Estimated by a model fitted to DFT

Q: What does ML-predicted HSE06 give for interstitial Cu next to interstitial H in monoclinic HfO2 in P21/c (remark: shallow levels aren't counted)?
A: The transition level above valence band (+2/0) is 3.64 eV.

Q: What does ML-predicted HSE06 give for Y on Zr's site next to interstitial O in monoclinic ZrO2 in P21/c (remark: shallow levels aren't counted)?
A: The +1/-1 ionization level above the VBM is 1.24 eV.